Predictions of a model fitted to DFT for known or invented materials.

glassy Fe54Co21Ge25 by ML-DFT (r2SCAN) (remark: a learned potential made the glass) → material density 8.00 g/cc
Nb4NiSnRuAu in P312 by ML-DFT (r2SCAN) → compression modulus 192 GPa
GaAs0.8125P0.1875/InP on InP(110) by ML-HSE06 + SOC (remark: this method failed a lab check) → Ec(InP) - Ec(GaAs0.8125P0.1875) 0.22 eV
Ta11Ir2Pd3N12O21 in P21/m, Ta and Ir on each other's sites, charge: 0 by ML-DFT (r2SCAN) → defect formation energy E_form of a closely spaced antisite pair 0.31 eV
amorphous Sc0.7Hf0.3O1N0.43 on Ge by ML-r²SCAN with hybrid band edges (remark: a learned potential made the glass; this method failed a lab check) → electron tunneling barrier 2.03 eV
Ni2Pd6ZnGa7 in Fd-3m by ML-r²SCAN+rVV10 → compression modulus 166 GPa
cadmium fluoride (CdF2) in P42/mnm, neutral V_Cd, under cadmium-rich conditions by ML-DFT (r2SCAN) → formation energy E_f 9.30 eV
ordered ZnSn0.5Ge0.5N2 in Pmn21, V_Sn by ML-r²SCAN with HSE06 band edges (remark: further charges may be stable) → (0/-) CTL above the VBM 1.63 eV
Hf3AlN(001) on an In2Si2O7(010) substrate, fit 3 by ML-r²SCAN+rVV10 with HSE06 band edges (remark: this method failed a lab check) → electron barrier height 0.27 eV
Sc3C2 in Fddd, (100)-oriented surface by ML-DFT (r2SCAN) → γ_surf 1.20 J m⁻²
ZnMnInS4 in Imma, (110)-oriented surface by ML-RPBE → energy of hydrogen adsorption with the revised Perdew–Burke–Ernzerhof (RPBE) functional -0.34 eV
junction between Sr0.5Ca0.5TiO3 and Ba0.5Ca0.5Zr0.25Hf0.75O3 on BaZrO3(001) by an ML model of a dielectric-dependent hybrid + SOC (remark: this method failed a lab check) → Ev(Sr0.5Ca0.5TiO3) - Ev(Ba0.5Ca0.5Zr0.25Hf0.75O3) 0.89 eV
C12H5N5O2S6 in P-1, 300 K by ML-DFT (r2SCAN) → lattice thermal conductivity κ_pure of isotopically pure material 1.57 W m⁻¹ K⁻¹
CaIn4SnSe8 in R3m by ML-hybrid DFT (HSE06) → estimated VBM–CBM gap 0.00 eV
(GeO2)0.947(Sc2O3)0.053 glass by ML-hybrid DFT (HSE06) (remark: a learned potential made the glass) → estimated band gap Eg including band-tail states 4.76 eV
junction between AlAs0.125P0.875 and In0.4375Al0.4375Ga0.125P on GaAs(001) by ML-HSE06 + SOC (remark: this method failed a lab check) → Ec(In0.4375Al0.4375Ga0.125P) - Ec(AlAs0.125P0.875) 0.40 eV
amorphous Ge18Si5Se59Te18 by ML-r²SCAN+rVV10 (remark: a learned potential made the glass) → material density 4.34 g/cc
monolayer BiOI on TaS2 by ML-r²SCAN+rVV10 → Wad (unrelaxed) 0.25 J m⁻²
H19C25N7 in P3, H_i by ML-hybrid DFT (HSE06) (remark: further charges may be stable) → (+/0) CTL above the VBM 1.12 eV
tungsten containing dissolved hafnium at 600 kelvin by ML-DFT (r2SCAN) → grain-boundary segregation free energy ΔG_seg -0.66 eV
La2YO3 in C2/m, (20-3)-oriented surface by ML-r²SCAN+rVV10 → work function 2.88 eV
ordered Hf0.125Ti0.875N in Fm-3m by ML-DFT (r2SCAN) → mean linear CTE at room temperature 7.5 ppm/°C
Rb3Ca2UTe6 in C2/m, (10-2)-oriented surface by ML-DFT (r2SCAN) → γ_surf 0.27 J m⁻²
junction between CaZr0.5Sn0.5O3 and CaZrO3 on NaNbO3(001) by an ML model of a dielectric-dependent hybrid + SOC (remark: this method failed a lab check) → Ev(CaZr0.5Sn0.5O3) - Ev(CaZrO3) -0.29 eV